Output of a DFT surrogate for known or invented materials (not simulated directly):

crystal & symmetry & system & method & remark & IP [eV] \\
\hline
(001) TiHf2O6 surface & P-1, No. 2 & - & ML-DFT-r2SCAN & - & 7.42 \\
(0001) ZnGeTeO6 surface & P312, No. 149 & - & ML-r2SCAN+U & - & 7.92 \\
(010) Sm3AlS6 surface & Cmc2_1, No. 36 & - & ML-r2SCAN+rVV10 & 4f levels left out & 6.07 \\
Sn2GeTe3S3 & P1 & (100) surface & ML-r2SCAN+rVV10 & - & 5.57 \\
(02-21) Gd3Lu9Bi4O24 surface & R-3m, No. 166 & - & ML-DFT-r2SCAN & - & 4.85 \\
(210) Mn6Fe2W4O21 surface & I-4, No. 82 & - & ML-DFT-r2SCAN & - & 5.39 \\
(11-20) MgMnTe2 surface & R3m, No. 160 & - & ML-r2SCAN+rVV10 & - & 5.79 \\
(10-11) CsMnIrH6 surface & P3m1, No. 156 & - & ML-DFT-r2SCAN & - & 3.68 \\
(10-14) Ba3MgRhO6 surface & R-3c, No. 167 & - & ML-DFT-r2SCAN & - & 2.81 \\
(310) SrAl2Te2Se2 surface & Cccm, No. 66 & - & ML-r2SCAN+rVV10 & - & 5.82 \\
(10-1) strontium hafnium oxide surface & C2/c, No. 15 & - & ML-r2SCAN+rVV10 & - & 6.04 \\
(102) NaNd2Ge5OsO12 surface & P-1, No. 2 & - & ML-DFT-r2SCAN & 4f levels left out & 4.53 \\
PbO2(SeO3) & C2/c, No. 15 & (100) face & ML-r2SCAN+D4 & - & 8.49 \\
(010) Na2Th2Se5 surface & Cmcm, No. 63 & - & ML-r2SCAN+rVV10 & - & 4.39 \\
(010) BaIn4Se7 surface & Pc, No. 7 & - & ML-DFT-r2SCAN & - & 5.74 \\
(210) Li2PdNiO4 surface & Pmn2_1, No. 31 & - & ML-DFT-r2SCAN & - & 5.00 \\